# Approximate values from a learned model for real and hypothetical materials

ML-r2SCAN meta-GGA run on MgMn5Se3Te3 (Pbcn, #60) finished: electron band mass = 2.62 m_e
ML-r2SCAN meta-GGA run on B2BaF8 (Fddd, #70) finished: electron band mass = 0.66 m_e
ML-HSE06 with spin-orbit coupling where it matters, over all directions run on AlGa3Mg5Sb8Zn (Cc, #9), carriers: electrons finished: electron band mass = 0.155 m_e
ML-r²SCAN+U+rVV10 run on CsPbMnI5 (C2/c) finished: electron band mass = 0.92 m_e
ML-r²SCAN+rVV10 run on NaTe5Tl (Cm, #8) finished: electron band mass = 0.193 m_e
ML-r²SCAN, without spin-orbit coupling, over all directions run on CO2Si (I-4m2, #119) finished: electron band mass = 1.05 m_e
ML-r2SCAN meta-GGA run on CuPbScSe3 (Pnma, #62) finished: electron band mass = 0.89 m_e
ML-r²SCAN+U run on MgMoCl6 (R-3) finished: electron band mass = 4.0 m_e
ML-r2SCAN meta-GGA run on CaFO4VZn (C2/c, #15) finished: electron band mass = 3.6 m_e
ML-r2SCAN meta-GGA run on CaNd2Ag2O7 (Pmm2) finished: electron band mass = 1.48 m_e
ML-r²SCAN+rVV10 run on C9H20LiN3O2Se (P-1, #2) finished: electron band mass = 5.5 m_e
ML-r²SCAN+U run on AgH2O12P3Zn3 (C2/c, #15) finished: electron band mass = 0.47 m_e
ML-r²SCAN+rVV10 run on LaSiTe4Tl (P1, #1) finished: electron band mass = 0.72 m_e
ML-r²SCAN+U run on F17Ni12O7 (P1, #1) finished: electron band mass = 10.6 m_e
ML-r2SCAN meta-GGA run on CaMoNaO6Y (Cm, #8) finished: electron band mass = 2.68 m_e
ML-HSE06 with spin-orbit coupling where it matters, over all directions run on AlAs4BCs2O14 (P21, #4) finished: electron band mass = 0.56 m_e
ML-r2SCAN meta-GGA run on La2N6Sr3U (C2/m, #12) finished: electron band mass = 2.21 m_e
ML-r2SCAN meta-GGA run on F7Na2NpTe (C2, #5) finished: electron band mass = 7.6 m_e
ML-r²SCAN+rVV10 run on Hg7MgO20Zn12 (P21, #4) finished: electron band mass = 0.241 m_e
ML-r2SCAN meta-GGA run on Dy2ErMo2BrO10 (C2/m) finished: electron band mass = 3.3 m_e
ML-r2SCAN meta-GGA run on AgAl2LiO8Zn4 (P-1, #2) finished: electron band mass = 0.39 m_e
ML-r2SCAN meta-GGA run on Al2BLaNiO7 (P-1, #2) finished: electron band mass = 17.0 m_e
ML-r²SCAN+rVV10 run on C14H8F4Sr2O5 (C2/c) finished: electron band mass = 5.3 m_e
ML-HSE06 hybrid DFT run on FeO4Zn3 (F-43m, #216) finished: electron band mass = 0.252 m_e
ML-r²SCAN+U run on BiSc16In15O48 (R3) finished: electron band mass = 0.61 m_e
ML-r²SCAN+U+rVV10 run on BiCrI24U3V3 (P-1, #2) finished: electron band mass = 11.4 m_e
ML-r²SCAN+rVV10 run on At6Cl6MnTi2V (C2/m, #12) finished: electron band mass = 4.3 m_e
ML-r2SCAN meta-GGA run on Ag2FMgO4P (P42nm, #102) finished: electron band mass = 0.49 m_e
ML-r2SCAN meta-GGA run on AlFeMg2O6 (R3, #146) finished: electron band mass = 5.0 m_e
ML-r²SCAN+U+rVV10 run on Na2CaMnBr6 (R3) finished: electron band mass = 10.3 m_e
ML-r2SCAN meta-GGA run on AlF2H3Li2 (Pccn, #56) finished: electron band mass = 0.73 m_e
ML-r²SCAN+U run on Cr5Cs5K6O20Rb4 (Amm2, #38) finished: electron band mass = 11.6 m_e